Neural-network predictions for materials that may not exist (not first-principles results).

ML-r2SCAN+rVV10 run on stack of two LuP2S7 monolayers (remark: this method failed a lab check) finished: work of separation W_sep = 0.22 J/m²
ML-r2SCAN+rVV10 run on amorphous Ni73Ti22Nb5 oxide (remark: a learned potential made the glass) finished: Young's modulus E = 112 GPa